Rough figures, taken from calculations and perturbed at random

{"formula": "α-quartz SiO2", "case": "O vacancy paired with the O vacancy", "xc": "approximate HSE06", "remark": "v_O–v_O(+2) may not be converged", "transition level above valence band (+2/0) [eV]": 2.95}
{"formula": "monoclinic HfO2", "case": "Mg_Hf-H_i pair", "xc": "approximate HSE06", "thermodynamic charge transition level (-1/-3) from the valence band [eV]": 5.05}
{"formula": "wurtzite GaN", "case": "Ge on Ga's site next to a vacancy of N", "xc": "approximate HSE06", "thermodynamic charge transition level (+1/0) from the valence band [eV]": 2.75}
{"formula": "quartz-type GeO2", "case": "nitrogen replacing an oxygen atom paired with a phosphorus atom occupying a germanium site", "xc": "approximate HSE06", "ε(+2/+1) referenced to the valence band edge [eV]": 0.39}
{"formula": "InGaZnO4", "sg": "P2/m", "case": "1NN complex of an empty O lattice site with Al on the Ga sublattice, an ordered alloy", "xc": "approximate HSE06", "thermodynamic +2/0 level above the valence band [eV]": 2.23}
{"formula": "β-Ga2O3", "case": "Zn occupying one Ga site as a nearest neighbour of Zn on the Ga sublattice", "xc": "approximate HSE06", "transition level above valence band (0/-1) [eV]": 1.15}
{"formula": "wurtzite AlN", "case": "Sc substituting for Al paired with a N interstitial", "xc": "approximate HSE06", "transition level above valence band (-1/-3) [eV]": 4.83}
{"formula": "α-Al2O3", "sg": "R-3c", "case": "Si_Al substitutional defect and the C-on-O substitution side by side", "xc": "approximate HSE06", "remark": "C_O–Si_Al(+5) has rearranged away from the named sites; C_O–Si_Al(+5) may not be converged; the host may rearrange around C_O–Si_Al(+5)", "+5/+3 level, VBM-referenced [eV]": 1.35}
{"formula": "Hf0.5Zr0.5O2 in hafnia's polar orthorhombic form, with Hf and Zr in alternate (001) planes", "case": "Al atom occupying a Zr site paired with Ga substituting for Hf", "xc": "approximate HSE06", "remark": "the host may rearrange around Al_Zr–Ga_Hf(+1); the host may rearrange around Al_Zr–Ga_Hf(0)", "transition level above valence band (+1/0) [eV]": 0.43}
{"formula": "monoclinic ZrO2", "case": "Ge on Zr's site next to Hf on Zr's site", "xc": "approximate HSE06", "(0/-2) level measured from the valence band maximum [eV]": 3.43}
{"formula": "4H-SiC", "case": "nearest-neighbor pair of substitutional S on the C sublattice and S substituting for C", "xc": "approximate HSE06", "location of ε(+3/+2) above the valence band edge [eV]": 1.73}
{"formula": "rutile SnO2", "case": "O vacancy as a nearest neighbour of Zn at a site normally held by Sn", "xc": "approximate HSE06", "transition level above valence band (+2/+1) [eV]": 0.29}